{"compound": "KSbAsO6", "space_group": "C2/c", "system": "(30-1) surface, from the bulk band edges", "method": "ML-DFT-r2SCAN", "IP [eV]": 7.16}
{"compound": "monoclinic FrAsP", "space_group": "No. 12", "method": "ML-r2SCAN+rVV10", "electron band mass [m_0]": 0.47}
{"compound": "glassy silicon magnesium yttrium oxynitride (Si0.81Mg0.15Y0.04O0.915N0.61)", "method": "ML-DFT-r2SCAN", "remark": "a learned potential made the glass", "predicted band gap Eg including band-tail states [eV]": 3.47}
{"compound": "tetragonal SnMgCuLiP4", "space_group": "No. 82", "method": "ML-DFT-HSE06", "predicted band-gap energy [eV]": 1.66}
{"compound": "Na3ZnCdF7", "space_group": "I41/a", "method": "ML-DFT-HSE06", "ε∞": 2.06}
{"compound": "trigonal WBi2AgCdBeY10", "space_group": "No. 164", "method": "ML-DFT-r2SCAN", "bulk resistivity at room temperature [μΩ·cm]": 145}
{"compound": "Ir3Pt–a-Al2O3 interface", "method": "ML-DFT-r2SCAN", "remark": "a learned potential made the glass", "ideal work of separation with unrelaxed surfaces [J m⁻²]": 1.34}
{"compound": "orthorhombic ZnTaGd", "space_group": "No. 62", "system": "(210) facet", "method": "ML-DFT-r2SCAN", "r2SCAN-calculated adsorption energy E_ads for CO [eV]": -2.69}
{"compound": "monoclinic BeAg2SiS4", "space_group": "No. 8", "system": "temperature: 300", "method": "ML-DFT-r2SCAN", "κL (avg., isotopically pure, 300 K, r2SCAN-BTE) [W m⁻¹ K⁻¹]": 1.10}
{"compound": "glassy silicon tantalum oxynitride (Si0.65Ta0.35O1.087N0.725)", "method": "ML-DFT-r2SCAN", "remark": "a learned potential made the glass", "per-atom formation energy [eV atom⁻¹]": -2.07}
{"compound": "glassy Zn0.68Si0.17Ta0.15Ox", "method": "ML-r2SCAN+rVV10", "remark": "a learned potential made the glass", "energy of formation ΔEf [eV atom⁻¹]": -2.20}
{"compound": "Ge4H4AgN3O2", "space_group": "Pca21", "method": "ML-r2SCAN+rVV10", "electron band mass [m_0]": 0.45}
{"compound": "amorphous Zr58Li42 oxide", "method": "ML-r2SCAN+rVV10", "remark": "a learned potential made the glass", "density [g/cm³]": 4.62}
{"compound": "tetragonal AgNa2PS4", "space_group": "No. 82", "system": "Fe_P defect, in the growth that favours it most", "method": "ML-r2SCAN+rVV10 with HSE06 band edges", "remark": "further charges may be stable", "E_form (EF at midgap) [eV]": 0.67}
{"compound": "AlN(000-1) with a ZrTe3 overlayer", "method": "ML-r2SCAN with HSE06 band edges", "remark": "this method failed a lab check", "ΦBn [eV]": 3.03}
{"compound": "orthorhombic Bi2Sr2O5", "space_group": "No. 62", "system": "(111) facet, from the bulk band edges", "method": "ML-DFT-r2SCAN", "IP [eV]": 4.66}
{"compound": "trigonal Bi2Sn3AlLi10", "space_group": "No. 143", "system": "(0001) facet", "method": "ML-DFT-r2SCAN", "adsorption energy E_ads of H at the r2SCAN level [eV]": -0.01}
{"compound": "monoclinic Nb2Na7O9", "space_group": "No. 14", "method": "ML-DFT-r2SCAN", "ε∞": 3.31}
{"compound": "glassy Hf0.42La0.33Ta0.25Ox", "method": "ML-DFT-r2SCAN", "remark": "a learned potential made the glass", "static dielectric constant": 21.0}
{"compound": "ordered inverse spinel SnZn2O4", "space_group": "No. 91", "system": "Sn_Zn defect", "method": "ML-DD-RSH-CAM", "remark": "further charges may be stable", "(0/+) defect level above the top of the valence band [eV]": 4.75}
{"compound": "Cd2SeTe(001) with an YGa2 overlayer", "method": "ML-DFT-r2SCAN", "interfacial energy γ [J m⁻²]": -0.34}
{"compound": "rhombohedral MgSi4F2", "space_group": "No. 166", "method": "ML-r2SCAN+rVV10", "modulus of rigidity [GPa]": 42.5}
{"compound": "β-Al0.5In0.25Ga1.25O3–β-(AlxIn1−x)2O3 (x = 0.75) heterointerface on β-Al0.5In0.25Ga1.25O3(001)", "method": "an ML model of a dielectric-dependent hybrid + spin-orbit coupling", "remark": "this method failed a lab check", "Ev(first layer) - Ev(second layer) [eV]": 0.36}
{"compound": "Rb2NaYCl6", "space_group": "P21/c", "method": "ML-r2SCAN+rVV10", "effective mass (holes) [m_0]": 9.8}